Machine-learning estimates:

crystal & symmetry & case & theory & remark & result \\
\hline
glassy IGTO (In:Sn:Ga = 67:20:13) & - & - & ML-r2SCAN+rVV10 & a learned potential made the glass & ρ 6.66 g/cm^3 \\
Pt$_{8}$MgCa$_{3}$ & R3m & - & ML-r²SCAN & - & plasma frequency 4.42 eV \\
Ba4C3H2 & R-3m & - & ML-r²SCAN & - & predicted energy band gap 0.00 eV \\
niobium carbide (100)–1L MoSi$_{2}$N$_{4}$ interface & - & - & ML-r2SCAN+rVV10 with HSE06 band edges & this method failed a lab check & n-type barrier height 0.05 eV \\
Nb$_{3}$Te (111) [Pm$\bar{3}$n]/PdHg (110) [P4/mmm], fit 4 & - & - & ML-r2SCAN+rVV10 & this method failed a lab check & separation work 3.00 J/m² \\
film of antimony (0001) on Zr-terminated strontium zirconate (010) & - & - & ML-r2SCAN+rVV10 with HSE06 band edges & - & n-type barrier height 2.88 eV \\
Au$_{3}$Bi$_{3}$In$_{4}$Zn$_{3}$Hf$_{10}$ & I$\bar{4}$m2 & - & ML-r²SCAN & - & plasma frequency 1.81 eV \\
niobium nitride (10$\bar{1}$0) [P$\bar{6}$m2]/strontium orthotitanate (001) [I4/mmm], fit 2 & - & - & ML-r2SCAN+rVV10 & this method failed a lab check & separation work 0.61 J/m² \\
K4Ga3Si3O12Cl & P-43n & - & ML-HSE & - & optical dielectric constant 2.29 \\
KZn(HPI4)(H2PI4)·H2I & P-1, No. 2 & (001) slab, from the bulk band edges & ML-HSE & - & VBM depth below vacuum 6.31 eV \\
Ag$_{2}$ZnSiO$_{4}$ (010) [Pc]/bismuth oxyfluoride (001) [P4/nmm] heterojunction & - & - & ML-r2SCAN+rVV10 with HSE06 band edges & - & hole barrier from Ag$_{2}$ZnSiO$_{4}$ into BiOF 0.96 eV \\
junction between Ga$_{0.1875}$In$_{0.8125}$P and gallium phosphide, coherently strained to (001)-oriented InP & - & - & ML-HSE06+SOC & this method failed a lab check & hole barrier from In$_{0.8125}$Ga$_{0.1875}$P into GaP -0.33 eV \\